Machine-learning estimates, not calculations

estimated r2SCAN+rVV10 predicts that the interface between Be(0001) and LiGaO2(100) (remark: this method failed a lab check: a work of adhesion's change between two substrates) has a work of separation W_sep of 1.8 J/m².
estimated r2SCAN+rVV10 predicts that the cubic TiPtSn(110)/cubic CeO2(110) interface has a work of separation W_sep of 1.87 J/m².
estimated r2SCAN+rVV10 gives the CsCl-type NdCd(100)/tetragonal HfH2(112) interface a work of separation W_sep of 2.18 J/m².
estimated r2SCAN+rVV10 gives the cubic Ir(111)/rhombohedral BiI3(0001) interface (remark: this method failed a lab check: work of separation) a work of separation W_sep of 0.66 J/m².
estimated r2SCAN+rVV10 gives Pbcn Mo2C(101) on P63/mmc Ti(0001) a work of separation W_sep of 5.23 J/m².
estimated r2SCAN+rVV10 gives P6/mmm VB2(10-11) on Pm-3m KMgF3(100) (remark: this method failed a lab check: work of separation) a work of separation W_sep of 0.61 J/m².
estimated r2SCAN+rVV10 predicts that the CaCu5-type ThIr5(11-21)/fcc Ag(100) interface has a work of separation W_sep of 2.77 J/m².
estimated r2SCAN+rVV10 gives F-43m ScAuSn(100) on P21/c TaON(11-1) a work of separation W_sep of 1.46 J/m².
estimated r2SCAN+rVV10 predicts that Pm-3m TiRe(110) on Ama2 Sr2GeSe4(100) (remark: this method failed a lab check: work of separation) has a work of separation W_sep of 1.52 J/m².
estimated r2SCAN+rVV10 gives the fcc Co(100)/antifluorite Ir2P(100) interface a work of separation W_sep of 4.79 J/m².
estimated r2SCAN+rVV10 gives the monoclinic NbTe2(10-1)/L12 VRh3(100) interface a work of separation W_sep of 2.18 J/m².
estimated r2SCAN+rVV10 gives the cubic Rb2SnCl6(111)/hexagonal SrIn2P2(0001) interface a work of separation W_sep of 1.04 J/m².
estimated r2SCAN+rVV10 predicts that the orthorhombic YSi(001)/γ′-Cu3Al(001) interface has a work of separation W_sep of 2.2 J/m².
estimated r2SCAN+rVV10 predicts that 4H SiC(10-10) on Cmcm CsCuO(010) has a work of separation W_sep of 0.78 J/m².
estimated r2SCAN+rVV10 predicts that the C15 ScNi2(110)/tetragonal CuInS2(101) interface (remark: this method failed a lab check: work of separation) has a work of separation W_sep of 2.69 J/m².
estimated r2SCAN+rVV10 gives the monoclinic Nb2O5(100)/orthorhombic RbO(011) interface a work of separation W_sep of 0.55 J/m².
estimated r2SCAN+rVV10 predicts that the rhombohedral LiCoO2(0001)/rhombohedral AlF3(10-14) interface has a work of separation W_sep of 0.93 J/m².
estimated r2SCAN+rVV10 predicts that the trigonal Sc2C(0001)/tetragonal Mo3B2(201) interface has a work of separation W_sep of 3.66 J/m².
estimated r2SCAN+rVV10 predicts that I4/mcm Mo5Ge3(101) on I-4 Ti3Ge(101) has a work of separation W_sep of 4.17 J/m².
estimated r2SCAN+rVV10 predicts that the CrB-type TaB(111)/hexagonal Ho(0001) interface has a work of separation W_sep of 3.55 J/m².
estimated r2SCAN+rVV10 gives the interface between Ag(001) and CeO2(111) (remark: this method failed a lab check: a work of adhesion's change between two substrates) a work of separation W_sep of 0.93 J/m².
estimated r2SCAN+rVV10 predicts that the delafossite PtCoO2(01-12)/tetragonal CuAlS2(110) interface (remark: this method failed a lab check: work of separation) has a work of separation W_sep of 1.14 J/m².
estimated r2SCAN+rVV10 predicts that the hexagonal NbSi2(0001)/hexagonal MoN(10-10) interface has a work of separation W_sep of 3.29 J/m².
estimated r2SCAN+rVV10 gives the tetragonal MoSi2(110)/α-Ga(001) interface a work of separation W_sep of 2.25 J/m².